Surrogate-model predictions

ferroelectric orthorhombic HfO<sub>2</sub>, Vac<sub>O</sub>–Cu<sub>i</sub> center; estimated HSE06 (remark: shallow levels aren't counted); transition level above valence band (-2/-3): 5.46 eV
monoclinic ZrO2 [P21/c], C on O's site next to K on Zr's site; ML-estimated HSE06; binding energy (positive if they attract) (C_O(+6) + K_Zr(-1) → C_O–K_Zr(+5)): 3.15 eV
4H-SiC, migration of the W interstitial, q = +3; ML-estimated r2SCAN; migration barrier: 2.35 eV
theta-Al<sub>2</sub>O<sub>3</sub> [C2/m, #12], Li<sub>Al</sub>–Vac<sub>Al</sub> center; estimated HSE06 (remark: shallow levels aren't counted); transition level below conduction band (+2/+1): 6.51 eV
monoclinic Ga<sub>2</sub>O<sub>3</sub>, Ca<sub>Ga</sub>–Mg<sub>Ga</sub> center; surrogate HSE06; binding energy (positive if they attract) (Ca_Ga(-1) + Mg_Ga(-1) → Ca_Ga–Mg_Ga(-2)): -0.47 eV
bixbyite In<sub>2</sub>O<sub>3</sub> [Ia-3, #206], C<sub>In</sub>–Zr<sub>In</sub> center; estimated HSE06; binding energy (positive if they attract) (C_In(+2) + Zr_In(+1) → C_In–Zr_In(+3)): -0.1 eV
β-Si<sub>3</sub>N<sub>4</sub>, B<sub>Si</sub>–Cd<sub>Si</sub> center; ML-estimated HSE06 (remark: shallow levels aren't counted); transition level above valence band (0/-1): 0.78 eV
ZnO, migration of the N<sub>O</sub>–Vac<sub>O</sub> pair, q = -1; ML-predicted r2SCAN; migration barrier: 2.64 eV
α-quartz SiO<sub>2</sub> [P3<sub>2</sub>21, #154], Al<sub>Si</sub>–H<sub>i</sub> center; ML-HSE06; binding energy (positive if they attract) (Al_Si(-1) + H_i(-1) → Al_Si–H_i(-2)): -0.9 eV
h-BN [P6<sub>3</sub>/mmc, #194], N<sub>B</sub>–P<sub>N</sub> center; ML-predicted HSE06 (remark: shallow levels aren't counted); transition level above valence band (+1/0): 1.94 eV
2H-WSe<sub>2</sub>, Si<sub>W</sub>–Sr<sub>W</sub> center; ML-estimated HSE06; binding energy (positive if they attract) (Si_W(0) + Sr_W(+1) → Si_W–Sr_W(+1)): 1.09 eV
CuAu-I ordered In<sub>0.5</sub>Ga<sub>0.5</sub>As, Re<sub>In</sub>–Si<sub>In</sub> center, atomically ordered alloy; ML-HSE06 (remark: shallow levels aren't counted); transition level above valence band (+2/+1): 0.32 eV
anatase TiO2 [I41/amd], Li on Ti's site next to Mg on Ti's site; ML-predicted HSE06; binding energy (positive if they attract) (Li_Ti(0) + Mg_Ti(0) → Li_Ti–Mg_Ti(0)): 0.91 eV
AlN, Ga<sub>Al</sub>–Cl<sub>i</sub> center; ML-HSE06 (remark: shallow levels aren't counted); transition level above valence band (0/-1): 3.21 eV
ZnGaInO<sub>4</sub> [P2/m, #10], complex formed by a Hf substitutional on In and vanadium in an interstitial position, atomically ordered alloy; ML-HSE06; binding energy (positive if they attract) (Fermi level at the valence band's top): -0.84 eV
zinc-blende InP [F-43m], W on In's site next to a vacancy of P; surrogate HSE06 (remark: shallow levels aren't counted); transition level above valence band (+1/0): 0.91 eV